Rb₂AuSn [No. 120], temperature: 300 by ML-r2SCAN+rVV10 => isotopically pure average lattice thermal conductivity at 300 K (r2SCAN, BTE) 0.35 W/m·K
Sr₂PdMoO₆ [No. 12], T = 300 K by ML-r2SCAN => isotopically pure κ_ph 3.6 W/m·K
Ca₃Mg₄V₂Se₁₂ [No. 2], T = 300 K by ML-r2SCAN => isotopically pure κ_ph 0.81 W/m·K
ScInO₃ [No. 36] by ML-r2SCAN+rVV10 => isotopically pure average lattice thermal conductivity at 300 K (r2SCAN, BTE) 10.7 W/m·K
NaLi₃B₄O₈ [No. 160], T = 300 K by ML-r2SCAN => isotopically pure κ_ph 2.96 W/m·K
BaNd₂PtS₅ [No. 140], T = 300 K by ML-r2SCAN => isotopically pure κ_ph 1.28 W/m·K
Sr2Bi2S5 [Pnma], at 300 K by ML-r2SCAN+rVV10 => isotopically pure κ_ph 1.50 W/m·K
Ga₇WSi₈O₂₈ [No. 1], T = 300 K by ML-r2SCAN => isotopically pure κ_ph 8.0 W/m·K
Co₂O₂S [No. 166] by ML-r2SCAN+D4 => isotopically pure average lattice thermal conductivity at 300 K (r2SCAN, BTE) 38 W/m·K
MnZrTiO₆ [No. 102], T = 300 K by ML-r2SCAN+U => isotopically pure κ_ph 7.1 W/m·K
AuCu2SbS4 [I-42m] by ML-r2SCAN => isotopically pure average lattice thermal conductivity at 300 K (r2SCAN, BTE) 0.85 W/m·K
InBrF₂ [No. 136], T = 300 K by ML-r2SCAN => isotopically pure κ_ph 3.13 W/m·K